Estimates, from a fitted model

For each compound: ML-estimated bandgap [eV]; ML-estimated formation enthalpy [eV/atom]; ML-estimated bulk modulus K [GPa]; ML-estimated isotropic shear modulus [GPa]; ML-estimated total thermal conductivity [W/(m K)]
Sr0.96Ba0.04HgGeSe4: 2.4 -0.9 35 16.9 0.53
Mg2FeAgO4: 2.2 -2.1 140 59 5.2
Eu2CuGe2S6O: 2.0 -1.4 53 25.0 1.36
RbZr1.5W0.5O6: 3.7 -2.9 100 48.7 1.54
Ho3Bi4As3O18: 3.4 -2.2 100 46.7 1.82
BaZnSeO: 3.3 -2.0 58 30.8 2.01
ordered Mg0.5Cd0.5SnSb2: 0.38 -0.14 45 17.7 2.25
La0.95Ce0.05Br3 (P6_3/m): 4.9 -2.4 30 13.1 0.86
Ca3Ga2P4: 1.6 -1.0 60 35.9 3.05
Ba3.96Sr0.04Mn3O10: 1.9 -2.6 110 54 1.67
Ca4PdN4: 0.78 -0.9 80 44.1 3.64
YCu0.9Tl0.1Te2: 0.8 -1.1 44 23.6 1.15
LiBi0.6Sb0.4P2O6: 3.6 -2.2 55 28.2 1.65
CuPt(OH)6: 2.7 -0.9 55 25.4 2.47
CaCe1.8Pr0.2S4: 2.1 -2.4 70 34.9 1.23
K2Au(ClO3)5: 3.4 -0.41 16 8.1 1.25
RbCePSe4: 2.0 -1.3 22 11.1 0.88
Nd2Mn(SeO)2: 1.7 -2.6 79 37.5 2.38
SmMgO3: 5.1 -3.3 150 84 4.56
BaCd11O20 (P-1): 2.8 -1.0 110 33.5 2.49
Er2SnSe5: 0.9 -1.4 68 30.5 0.98
CaTiSm2O6: 3.7 -3.6 140 78 2.11
Tl3Bi2Br9: 2.5 -0.8 17 7.3 0.266
RbCa1.8Pb0.2Ta3O10: 3.7 -3.1 100 63 1.87
ZnGa2Si0.75Sn0.25As4: 1.5 -0.34 75 43.6 6.5
Cu2V4(SeO6)3: 2.1 -1.6 51 31.5 1.96
Na3SrMnN3: 0.9 -0.50 55 31.5 2.96
La2SnS5 (Pbam): 1.5 -1.8 79 35.5 1.37
Cs2EuPWO8: 3.0 -2.8 53 26.4 2.04
RbAlCl4 (C2/c): 7.3 -2.1 11 5.5 0.79
Sr3SbN0.9O0.1 (Pm-3m): 1.1 -1.2 52 40.3 1.69
Eu0.1Y2.9Al5O12: 6.0 -3.7 190 109 9.5